Predictions of a model fitted to DFT for known or invented materials (not first-principles results):

ML-r²SCAN+rVV10 run on Au4Bi2Te3 (C2/m) finished: interband ε2 (3 eV) = 9.9
ML-r2SCAN run on AgGaLi (P6̄m2, #187) finished: interband ε2 (3 eV) = 10.1
ML-r2SCAN run on Al₃NdSn (I4mm, #107) finished: interband ε2 (3 eV) = 19.8
ML-r2SCAN run on IrSn₂SrY (P4/nmm, #129) finished: interband ε2 (3 eV) = 9.6
ML-r2SCAN run on C₂CrNi₉ (P6₃/mmc, #194) finished: interband ε2 (3 eV) = 15.3
ML-r2SCAN run on CoGaV₆ (Pm3̄, #200) finished: interband ε2 (3 eV) = 18.9
ML-r2SCAN run on Ba3LaRh4 (P-3m1) finished: interband ε2 (3 eV) = 12.2
ML-r2SCAN run on AgAlLaMg (F4̄3m, #216) finished: interband ε2 (3 eV) = 12.4
ML-r2SCAN run on YGa2Al4 (P42/mnm) finished: interband ε2 (3 eV) = 19.5
ML-r2SCAN run on Al₃Au₄Be₃Gd₆ (P6̄2m, #189) finished: interband ε2 (3 eV) = 10.3
ML-r2SCAN run on Ba10Ta3Cu3Ni3Pb6 (Cm) finished: interband ε2 (3 eV) = 11.0
ML-r²SCAN+rVV10 run on SnSe (stannous selenide) (Pm3̄m, #221) finished: interband ε2 (3 eV) = 23.3